# Neural-network predictions for materials that may not exist (not calculations)

Fr2HBr [R-3m] was studied in ML-r2SCAN+rVV10, where its hole mass equals 5 m_e.
amorphous Hf0.9P0.1O2.05 on Ge was studied in ML-r2SCAN with hybrid band edges (remark: a learned potential made the glass; this method failed a lab check), where its electron barrier equals 2.9 eV.
a (11-20)-oriented RaSc2O surface [R-3m] was studied in ML-r2SCAN, where its work function equals 2.5 eV.
AcCl3 [Pnma] (temperature: 300) was studied in ML-r2SCAN, where its mean lattice thermal conductivity with one isotope of each element at 300 K by the Boltzmann equation in r2SCAN equals 1.7 W/(m K).